Calculated results with some random noise added

When the Sc_Ga-V_N pair in wurtzite GaN in P63mc is calculated with approximate HSE06, the transition level above valence band (+2/+1) is 0.59 eV. We ran approximate HSE06 on the Ca_Hf-W_Hf complex in monoclinic HfO2 and found that its charge-conserving binding energy for Ca_Hf(-2) + W_Hf(-1) → Ca_Hf–W_Hf(-3) is -0.51 eV. We ran approximate HSE06 on the 1NN complex of Hf on the Ga sublattice with Hf on the Ga sublattice in β-Ga2O3 in C2/m and found that its binding energy in the neutral charge state is -1.11 eV. We ran approximate HSE06 on the V_Si-V_Si complex in 3C-SiC (remark: v_Si–v_Si(0) can rearrange into a lower defect; v_Si can rearrange into a lower defect) and found that its binding energy (positive if they attract) (between neutral defects) is 0.06 eV.